Estimates, from a fitted model

# ML-estimated volume per atom [Å³]; ML-estimated Debye temperature θ_D [kelvins]; ML-estimated bulk modulus K [GPa]; ML-estimated formation enthalpy [eV/atom]
KSnSe3, 30.3 150 16.8 -0.75
Ca0.98Sr0.02PH5O6, 9.44 450 49.3 -1.90
Ti6H5O8Tb (#2), 9.58 560 133 -2.27
Ba2Cd(OH)6, 11.52 290 37.2 -1.69
CsFe2Cl7, 26.7 170 16.4 -1.35
HfMnSn, 18.53 290 109 -0.37
K6Mn2Pt9S16, 23.0 180 33.1 -0.78
Na5TlO4, 14.78 340 53 -1.40
NaTe3Cl4O7, 18.82 230 26.1 -1.05
K2Sr3Co2F14, 14.91 310 48.6 -3.23
AlBH5C5SeCl6, 17.78 180 8.8 -0.53
CoBrF8, 14.72 210 13.3 -1.41
Lu2Ni17, 12.41 380 168 -0.23
Y0.588Tm0.0392Lu0.3528Bi0.02PO4 (#141), 12.04 500 149 -3.35
NaSmSb2H4CO7, 12.72 300 43.2 -1.60
CaH9Sb2O4I2, 16.25 200 16.3 -0.90